Estimated by a model fitted to DFT

silicon, Co_i-O_i pair by ML-predicted HSE06 (remark: shallow levels aren't counted) → +1/0 level, VBM-referenced 1.11 eV
diamond-cubic Ge (Fd-3m), substitutional carbon on the germanium sublattice next to a Re_Ge substitution by ML-predicted HSE06 (remark: shallow levels aren't counted) → (+1/0) level measured from the valence band maximum 0.59 eV
wurtzite GaN (P63mc), S_N substitution next to an extra, interstitial Mn atom by estimated HSE06 (remark: shallow levels aren't counted) → transition level above valence band (+1/0) 3.2 eV
HfO2 (Pca21), Na_Hf substitution next to Ti on the Hf site by estimated HSE06 (remark: shallow levels aren't counted) → thermodynamic -3/-4 level above the valence band 4.46 eV
HfZrO4 (Pc), Fe on the Zr site next to Si replacing a Zr atom, an ordered alloy by ML-predicted HSE06 (remark: shallow levels aren't counted) → thermodynamic +3/+2 level above the valence band 0.47 eV
wurtzite BeO, Ni on Be's site next to a vacancy of Be by ML-predicted HSE06 (remark: shallow levels aren't counted) → transition level above valence band (-3/-4) 7.92 eV
4H-SiC, N at a C site paired with a Cu interstitial by ML-estimated HSE06 (remark: shallow levels aren't counted) → ε(+2/0) referenced to the valence band edge 1.9 eV
wurtzite ZnO, Ag on Zn's site next to C on O's site by ML-HSE06 (remark: shallow levels aren't counted) → +3/+1 level, VBM-referenced 1.23 eV
cubic InP (F-43m), nearest-neighbor pair of a hydrogen interstitial and aluminum replacing an indium atom by ML-HSE06 (remark: shallow levels aren't counted) → E(+1/-1) − E_VBM 1.3 eV
orthorhombic Si2N2O, In occupying one Si site directly beside B at a site normally held by Si by ML-HSE06 (remark: shallow levels aren't counted) → (-1/-2) level measured from the valence band maximum 2.24 eV
bulk hexagonal BN, nearest-neighbour pair of one Ta atom in place of a host B atom and Sn at a site normally held by B by ML-HSE06 (remark: shallow levels aren't counted) → transition level for +1/0 relative to the VBM 3.2 eV
C (Fd-3m), Cr_i-Cr_i complex by estimated HSE06 (remark: shallow levels aren't counted) → transition level above valence band (0/-1) 5.05 eV
alpha-Al2O3 (R-3c), Cu_i interstitial beside I on the O site by ML-HSE06 (remark: shallow levels aren't counted) → E(+4/+3) − E_VBM 0.62 eV
anatase TiO2 (I41/amd), 1NN complex of Li at a site normally held by Ti with the Sr_Ti substitutional defect by surrogate HSE06 (remark: shallow levels aren't counted) → -3/-5 charge-state transition energy above the VBM 2.05 eV
α-quartz GeO2, B on Ge's site next to Br on O's site by ML-predicted HSE06 (remark: shallow levels aren't counted) → transition level above valence band (+1/0) 0.72 eV
bulk 2H-MoS2, Be in place of one Mo atom next to interstitial H by ML-HSE06 (remark: shallow levels aren't counted) → thermodynamic charge transition level (-1/-2) from the valence band 0.94 eV